Machine-learning estimates, not calculations

| Compound | Theory | Remark | Ideal work of separation (W_sep) [J/m^2] |
|---|---|---|---|
| Cd (0001)/Na2O (110) interface | estimated r2SCAN+rVV10 | this method failed a lab check: a work of adhesion's change between two substrates | 0.78 |